{"formula": "KSr2TcN4", "sg": "Pmn21", "xc": "ML-r2SCAN", "energy separation ΔE to the next valence band [eV]": 0.002}
{"formula": "a-La₀.₅₉Hf₀.₂Si₀.₁₁Zr₀.₁O₁.₇", "xc": "ML-r²SCAN with HSE06's shift", "remark": "a learned potential made the glass; this method failed a lab check", "n at 633 nm": 2.024}
{"formula": "Ba4PdAl12", "sg": "Im-3m", "xc": "ML-r2SCAN", "solar-weighted absorptance of an optically thick sample [%]": 36.5}
{"formula": "cubic GaP(110) deposited on brownmillerite-type Ca2Al2O5(010)", "xc": "ML-r²SCAN+rVV10 with HSE06 band edges", "barrier height for electrons going from Ca2Al2O5 to GaP [eV]": -0.65}
{"formula": "Mg2Zn2Bi2O", "sg": "P6_3/mmc", "xc": "ML-r²SCAN+rVV10", "Fermi-level DOS including spin-orbit effects [per eV per atom]": 0.121}
{"formula": "Ge/AlP0.625Sb0.375 on GaAs(001)", "xc": "ML-HSE06 + spin-orbit coupling", "predicted band gap E_g of Ge [eV]": 0.72}
{"formula": "RbCsAs", "sg": "R-3m", "xc": "ML-r2SCAN", "predicted direct band gap [eV]": 0.43}
{"formula": "CdBe14NiO16", "sg": "P2_1/c", "xc": "ML-r²SCAN+U", "CB1–CB2 separation within the CBM spin channel [eV]": 0.01}